Approximate values from a learned model for known or invented materials:

Within ML-r2SCAN, the Zr-Ni-Au compound Zr3Ni4Au4 in #72 is found to have a resistivity times mean free path of 20.7 ×10⁻¹⁶ Ω m².
the Ni-Ga compound Ni7Ga3 in #12 was studied in ML-r2SCAN, where its resistivity times mean free path equals 16.3 ×10⁻¹⁶ Ω m².
Hf2Nb3Si4 in P21/c was studied in ML-r2SCAN, where its resistivity times mean free path equals 21.9 ×10⁻¹⁶ Ω m².
the actinium silver platinum oxide AcAg4PtO8 in #12 was studied in ML-r2SCAN, where its resistivity times mean free path equals 51.9 ×10⁻¹⁶ Ω m².
the zinc indium silicide Zn2InSi2 in #12 was studied in ML-r2SCAN, where its resistivity times mean free path equals 18.6 ×10⁻¹⁶ Ω m².
the indium copper fluoride InCu2F8 in #23 was studied in ML-r2SCAN+U, where its resistivity times mean free path equals 95 ×10⁻¹⁶ Ω m².
Al2Mn17N3 in P21/m was studied in ML-r2SCAN, where its resistivity times mean free path equals 35.4 ×10⁻¹⁶ Ω m².
Pt2TiN in Pmmn was studied in ML-r2SCAN, where its resistivity times mean free path equals 14.1 ×10⁻¹⁶ Ω m².
Within ML-r2SCAN, the Hf-Mn-Pt compound HfMn3Pt12 in #123 is found to have a resistivity times mean free path of 11.6 ×10⁻¹⁶ Ω m².
the Sr-La-Pd-Pt compound SrLaPdPt in #31 was studied in ML-r2SCAN, where its resistivity times mean free path equals 19.9 ×10⁻¹⁶ Ω m².
Ca3Mg4In4Ag in Immm was studied in ML-r2SCAN, where its resistivity times mean free path equals 20.5 ×10⁻¹⁶ Ω m².
the calcium strontium platinum arsenide Ca2Sr3PtAs4 in #115 was studied in ML-r2SCAN, where its resistivity times mean free path equals 44.0 ×10⁻¹⁶ Ω m².